Estimates for ideal, clean interfaces

{"compound": "Mo-terminated Mo2B(001) covered by Pt(111)", "method": "ML-r²SCAN+rVV10", "remark": "this method has passed no lab check, and failed one on pairs that react", "interfacial cleavage energy [J m-2]": 5.8}